| Compound | Functional | Remark | Result |
|---|---|---|---|
| junction between In₀.₃₁₂₅Ga₀.₆₈₇₅As₀.₁₂₅Sb₀.₈₇₅ and In₀.₂₅Al₀.₇₅As₀.₃₇₅Sb₀.₆₂₅ on a (001) Si₀.₂₅Ge₀.₇₅ substrate | ML-HSE06 + spin-orbit coupling | this method failed a lab check | hole barrier from In₀.₃₁₂₅Ga₀.₆₈₇₅As₀.₁₂₅Sb₀.₈₇₅ into In₀.₂₅Al₀.₇₅As₀.₃₇₅Sb₀.₆₂₅ 0.6 eV |
| junction between Si₁₋ₓGeₓ (x = 0.46875) and AlAs on a (001) GaAs substrate | ML-HSE06 + spin-orbit coupling | this method failed a lab check | hole barrier from Si₀.₅₃₁₂₅Ge₀.₄₆₈₇₅ into AlAs 0.8 eV |
| junction between Hg₀.₆₈₇₅Zn₀.₁₈₇₅Mg₀.₁₂₅S₀.₀₆₂₅Te₀.₉₃₇₅ and Hg₀.₁₂₅Cd₀.₈₇₅Se₀.₀₆₂₅Te₀.₉₃₇₅ on a (001) CdTe substrate | ML-HSE06 + spin-orbit coupling | this method failed a lab check | hole barrier from Hg₀.₆₈₇₅Zn₀.₁₈₇₅Mg₀.₁₂₅S₀.₀₆₂₅Te₀.₉₃₇₅ into Hg₀.₁₂₅Cd₀.₈₇₅Se₀.₀₆₂₅Te₀.₉₃₇₅ 0.2 eV |
| junction between InₓGa₁₋ₓN (x = 0.0625) and Mg₀.₁₈₇₅Cd₀.₂₅Zn₀.₅₆₂₅O on a (10−10) GaN substrate | ML-HSE06 + spin-orbit coupling | this method failed a lab check | hole barrier from In₀.₀₆₂₅Ga₀.₉₃₇₅N into Mg₀.₁₈₇₅Cd₀.₂₅Zn₀.₅₆₂₅O 0.1 eV |
| GaSb/In0.3125Al0.0625Ga0.625As0.8125P0.1875 on InP(001) | ML-HSE06 + spin-orbit coupling | this method failed a lab check | hole barrier from GaSb into In₀.₃₁₂₅Al₀.₀₆₂₅Ga₀.₆₂₅As₀.₈₁₂₅P₀.₁₈₇₅ 0.8 eV |
| In0.75Al0.25P/In0.375Al0.3125Ga0.3125P on InP0.9375Sb0.0625(110) | ML-HSE06 + spin-orbit coupling | this method failed a lab check | hole barrier from In₀.₇₅Al₀.₂₅P into In₀.₃₇₅Al₀.₃₁₂₅Ga₀.₃₁₂₅P -0.1 eV |
| junction between Hg₀.₅₆₂₅Mg₀.₄₃₇₅S₀.₆₂₅Se₀.₃₇₅ and Zn₀.₅₆₂₅Cd₀.₃₁₂₅Mg₀.₁₂₅Se on a (110) InP substrate | ML-HSE06 + spin-orbit coupling | this method failed a lab check | hole barrier from Hg₀.₅₆₂₅Mg₀.₄₃₇₅S₀.₆₂₅Se₀.₃₇₅ into Zn₀.₅₆₂₅Cd₀.₃₁₂₅Mg₀.₁₂₅Se -0.1 eV |
| junction between InₓGa₁₋ₓSb (x = 0.3125) and AlAs on a (001) GaAs₀.₃₁₂₅Sb₀.₆₈₇₅ substrate | ML-HSE06 + spin-orbit coupling | this method failed a lab check | hole barrier from In₀.₃₁₂₅Ga₀.₆₈₇₅Sb into AlAs 1.2 eV |
| junction between Si and Si₁₋ₓGeₓ (x = 0.59375) on a (110) Si₀.₇₅Ge₀.₂₅ substrate | ML-HSE06 + spin-orbit coupling | this method failed a lab check | hole barrier from Si into Si₀.₄₀₆₂₅Ge₀.₅₉₃₇₅ -0.5 eV |
| junction between In₀.₀₆₂₅Al₀.₈₇₅Ga₀.₀₆₂₅P and InₓAl₁₋ₓP (x = 0.1875) on a (001) GaAs substrate | ML-HSE06 + spin-orbit coupling | this method failed a lab check | hole barrier from In₀.₀₆₂₅Al₀.₈₇₅Ga₀.₀₆₂₅P into In₀.₁₈₇₅Al₀.₈₁₂₅P 0.0 eV |
| junction between GaSb and In₀.₆₂₅Al₀.₃₇₅As₀.₈₇₅P₀.₁₂₅ on a (110) Cd₀.₂₅Mg₀.₇₅Se substrate | ML-HSE06 + spin-orbit coupling | this method failed a lab check | hole barrier from GaSb into In₀.₆₂₅Al₀.₃₇₅As₀.₈₇₅P₀.₁₂₅ 1.0 eV |
| junction between In₀.₄₃₇₅Al₀.₅Ga₀.₀₆₂₅Sb and In₀.₃₇₅Al₀.₆₂₅As₀.₅₆₂₅Sb₀.₄₃₇₅ on a (001) In₀.₂₅Ga₀.₇₅Sb substrate | ML-HSE06 + spin-orbit coupling | this method failed a lab check | hole barrier from In₀.₄₃₇₅Al₀.₅Ga₀.₀₆₂₅Sb into In₀.₃₇₅Al₀.₆₂₅As₀.₅₆₂₅Sb₀.₄₃₇₅ 0.3 eV |
| junction between InₓGa₁₋ₓP (x = 0.9375) and Al₀.₆₂₅Ga₀.₃₇₅As₀.₂₅Sb₀.₇₅ on a (110) InP substrate | ML-HSE06 + spin-orbit coupling | this method failed a lab check | hole barrier from In₀.₉₃₇₅Ga₀.₀₆₂₅P into Al₀.₆₂₅Ga₀.₃₇₅As₀.₂₅Sb₀.₇₅ -0.9 eV |
| GaAs0.5P0.5/Zn0.375Mg0.625S0.875Se0.125 on GaAs(001) | ML-HSE06 + spin-orbit coupling | this method failed a lab check | hole barrier from GaAs₀.₅P₀.₅ into Zn₀.₃₇₅Mg₀.₆₂₅S₀.₈₇₅Se₀.₁₂₅ 1.8 eV |
| junction between GaAs₁₋ₓPₓ (x = 0.1875) and In₀.₄₃₇₅Al₀.₅Ga₀.₀₆₂₅P on a (110) GaAs substrate | ML-HSE06 + spin-orbit coupling | this method failed a lab check | hole barrier from GaAs₀.₈₁₂₅P₀.₁₈₇₅ into In₀.₄₃₇₅Al₀.₅Ga₀.₀₆₂₅P 0.7 eV |
| junction between Si₁₋ₓGeₓ (x = 0.8125) and Si₀.₂₅Ge₀.₇₁₈₇₅Sn₀.₀₃₁₂₅ on a (001) Si₀.₇₅Ge₀.₂₅ substrate | ML-HSE06 + spin-orbit coupling | this method failed a lab check | hole barrier from Si₀.₁₈₇₅Ge₀.₈₁₂₅ into Si₀.₂₅Ge₀.₇₁₈₇₅Sn₀.₀₃₁₂₅ 0.0 eV |
| junction between ZnₓCd₁₋ₓSe (x = 0.5) and GaSb on a (001) InP substrate | ML-HSE06 + spin-orbit coupling | this method failed a lab check | hole barrier from Zn₀.₅Cd₀.₅Se into GaSb -1.7 eV |
| junction between Al₀.₈₁₂₅Ga₀.₁₈₇₅As₀.₉₃₇₅Sb₀.₀₆₂₅ and InₓAl₁₋ₓAs (x = 0.5625) on a (001) InP substrate | ML-HSE06 + spin-orbit coupling | this method failed a lab check | hole barrier from Al₀.₈₁₂₅Ga₀.₁₈₇₅As₀.₉₃₇₅Sb₀.₀₆₂₅ into In₀.₅₆₂₅Al₀.₄₃₇₅As 0.0 eV |
| junction between ZnₓMg₁₋ₓS (x = 0.0625) and Al₀.₃₇₅Ga₀.₆₂₅As₀.₅₆₂₅Sb₀.₄₃₇₅ on a (001) GaSb substrate | ML-HSE06 + spin-orbit coupling | this method failed a lab check | hole barrier from Zn₀.₀₆₂₅Mg₀.₉₃₇₅S into Al₀.₃₇₅Ga₀.₆₂₅As₀.₅₆₂₅Sb₀.₄₃₇₅ -2.2 eV |
| CdSe/In0.875Ga0.125As0.9375P0.0625 on InAs(001) | ML-HSE06 + spin-orbit coupling | this method failed a lab check | hole barrier from CdSe into In₀.₈₇₅Ga₀.₁₂₅As₀.₉₃₇₅P₀.₀₆₂₅ -0.8 eV |
| Si0.5Ge0.5/Si0.375Ge0.625 on Si(001) | ML-HSE06 + spin-orbit coupling | this method failed a lab check | hole barrier from Si₀.₅Ge₀.₅ into Si₀.₃₇₅Ge₀.₆₂₅ -0.1 eV |
| junction between Si₁₋ₓGeₓ (x = 0.875) and Si₁₋ₓGeₓ (x = 0.3125) on a (001) In₀.₄₃₇₅Ga₀.₅₆₂₅P substrate | ML-HSE06 + spin-orbit coupling | this method failed a lab check | hole barrier from Si₀.₁₂₅Ge₀.₈₇₅ into Si₀.₆₈₇₅Ge₀.₃₁₂₅ 0.4 eV |
| junction between ZnₓMg₁₋ₓS (x = 0.375) and AlₓGa₁₋ₓAs (x = 0.5625) on a (001) GaAs substrate | ML-HSE06 + spin-orbit coupling | this method failed a lab check | hole barrier from Zn₀.₃₇₅Mg₀.₆₂₅S into Al₀.₅₆₂₅Ga₀.₄₃₇₅As -1.9 eV |
| junction between HgₓZn₁₋ₓSe (x = 0.3125) and InₓAl₁₋ₓP (x = 0.75) on a (110) GaSb substrate | ML-HSE06 + spin-orbit coupling | this method failed a lab check | hole barrier from Hg₀.₃₁₂₅Zn₀.₆₈₇₅Se into In₀.₇₅Al₀.₂₅P -0.1 eV |
| junction between ZnₓCd₁₋ₓSe (x = 0.25) and Hg₀.₄₃₇₅Cd₀.₁₂₅Mg₀.₄₃₇₅Se on a (001) InP substrate | ML-HSE06 + spin-orbit coupling | this method failed a lab check | hole barrier from Zn₀.₂₅Cd₀.₇₅Se into Hg₀.₄₃₇₅Cd₀.₁₂₅Mg₀.₄₃₇₅Se 0.0 eV |
| junction between AlₓGa₁₋ₓN (x = 0.125) and In₀.₁₂₅Al₀.₈₁₂₅Ga₀.₀₆₂₅N on a (10−10) GaN substrate | ML-HSE06 + spin-orbit coupling | this method failed a lab check | hole barrier from Al₀.₁₂₅Ga₀.₈₇₅N into In₀.₁₂₅Al₀.₈₁₂₅Ga₀.₀₆₂₅N 0.3 eV |
| junction between Si and GaAs on a (110) Ge substrate | ML-HSE06 + spin-orbit coupling | this method failed a lab check | hole barrier from Si into GaAs -0.1 eV |
| junction between ZnₓCd₁₋ₓSe (x = 0.4375) and CdₓMg₁₋ₓSe (x = 0.25) on a (001) Zn₀.₂₅Cd₀.₇₅Se substrate | ML-HSE06 + spin-orbit coupling | this method failed a lab check | hole barrier from Zn₀.₄₃₇₅Cd₀.₅₆₂₅Se into Cd₀.₂₅Mg₀.₇₅Se 0.6 eV |
| junction between In₀.₂₅Ga₀.₇₅As₀.₃₇₅P₀.₆₂₅ and In₀.₈₁₂₅Ga₀.₁₈₇₅As₀.₆₈₇₅P₀.₃₁₂₅ on a (110) InP substrate | ML-HSE06 + spin-orbit coupling | this method failed a lab check | hole barrier from In₀.₂₅Ga₀.₇₅As₀.₃₇₅P₀.₆₂₅ into In₀.₈₁₂₅Ga₀.₁₈₇₅As₀.₆₈₇₅P₀.₃₁₂₅ 0.0 eV |
| junction between GaP and InₓAl₁₋ₓP (x = 0.5) on a (110) AlAs₀.₉₃₇₅P₀.₀₆₂₅ substrate | ML-HSE06 + spin-orbit coupling | this method failed a lab check | hole barrier from GaP into In₀.₅Al₀.₅P 0.4 eV |
| junction between GaAs and Al₀.₅₆₂₅Ga₀.₄₃₇₅As₀.₄₃₇₅Sb₀.₅₆₂₅ on a (001) InP substrate | ML-HSE06 + spin-orbit coupling | this method failed a lab check | hole barrier from GaAs into Al₀.₅₆₂₅Ga₀.₄₃₇₅As₀.₄₃₇₅Sb₀.₅₆₂₅ 0.0 eV |
| junction between Si₀.₄₃₇₅Ge₀.₅Sn₀.₀₆₂₅ and Si₁₋ₓGeₓ (x = 0.71875) on a (001) Si substrate | ML-HSE06 + spin-orbit coupling | this method failed a lab check | hole barrier from Si₀.₄₃₇₅Ge₀.₅Sn₀.₀₆₂₅ into Si₀.₂₈₁₂₅Ge₀.₇₁₈₇₅ 0.0 eV |